Estimated by a model fitted to DFT

estimated HSE06 gives Mn at an interstitial site and N occupying one O site on neighbouring sites in monoclinic HfO2 a binding energy in the neutral charge state of 2.73 eV.
ML-HSE06 gives the In_Si-N_i pair in silicon a E_B (neutral) of 1.45 eV.
surrogate HSE06 predicts that In on the Zr site next to a N atom at an interstitial site in monoclinic ZrO2 has a reaction energy gain for In_Zr(-1) + N_i(-1) → In_Zr–N_i(-2) of -0.05 eV.
ML-predicted HSE06 predicts that Na on Ga's site next to a vacancy of Ga in wurtzite GaN (P63mc) has an energy released by the reaction Na_Ga(-1) + v_Ga(0) → Na_Ga–v_Ga(-1) of 1.72 eV.
estimated HSE06 predicts that S on O's site next to Si on La's site in hexagonal La2O3 (P-3m1) has a binding energy (positive if they attract) (S_O(+6) + Si_La(+1) → S_O–Si_La(+7)) of 1.19 eV.
ML-estimated r2SCAN gives Ca in interstitial configuration carrying total charge +2 in 3C-SiC an energy barrier for diffusion (excluding formation) of 2.18 eV.
surrogate HSE06 gives La on Ga's site next to interstitial H in beta-Ga2O3 (C2/m) a binding energy of the +1 complex of 0.18 eV.
ML-estimated HSE06 gives Be at a site normally held by C next to a single Ag atom replacing C in diamond (remark: shallow levels aren't counted) an energy of the +1/0 transition above the valence band top of 0.78 eV.
surrogate HSE06 predicts that Mg replacing a Si atom next to a Ge vacancy in zinc-blende SiGe (F-43m) (an ordered alloy) (remark: shallow levels aren't counted) has a location of ε(0/-1) above the valence band edge of 0.33 eV.
ML-estimated HSE06 gives a complex of an iron atom occupying an aluminum site and a fluorine interstitial in alpha-Al2O3 (remark: shallow levels aren't counted) a +1/0 transition level relative to the CBM (downward) of 7.08 eV.
surrogate HSE06 gives an extra, interstitial F atom beside a Cu atom at an interstitial site in diamond-cubic Ge (Fd-3m) a binding energy (positive if they attract) (Fermi level at the conduction band's bottom) of 0.46 eV.
ML-estimated HSE06 predicts that a complex of Sc in place of one Si atom and a Na atom at an interstitial site in alpha-quartz SiO2 (P3221) (remark: shallow levels aren't counted) has a ε(+1/0) above the valence band maximum of 0.67 eV.
ML-predicted HSE06 gives Ga on Ti's site next to P on Ti's site in rutile TiO2 (remark: shallow levels aren't counted) a (0/-2) level measured from the valence band maximum of 3.1 eV.
surrogate HSE06 predicts that Ge on Al's site next to Mn on Al's site in wurtzite AlN (P63mc) has a fixed-charge binding energy for Ge_Al(+1) + Mn_Al(+1) → Ge_Al–Mn_Al(+2) of -0.46 eV.
ML-estimated HSE06 predicts that La occupying one In site immediately neighbouring one Zr atom in place of a host In atom in bixbyite In2O3 has an equilibrium binding energy at the host's own trapped hole's level of -0.11 eV.
ML-estimated HSE06 gives an extra, interstitial Li atom beside Sn on the Ge site in rutile GeO2 a pair binding energy for a Fermi level at the conduction band's bottom of 0.03 eV.
ML-predicted HSE06 predicts that the nearest-neighbour configuration of Na at a site normally held by Ga and one F atom in place of a host Sb atom in zinc-blende GaSb (remark: shallow levels aren't counted) has a transition level above valence band (0/-2) of 0.64 eV.
ML-estimated HSE06 gives the N_F-Te_F pair in fluorite CaF2 (remark: shallow levels aren't counted) a transition level above valence band (+7/+5) of 0.41 eV.